# Neural-network predictions

ML-r2SCAN with hybrid band edges gives amorphous Zr$_{0.4}$Si$_{0.6}$O$_2$ on Si (remark: a learned potential made the glass; this method failed a lab check) an electron injection barrier of 2.0 eV.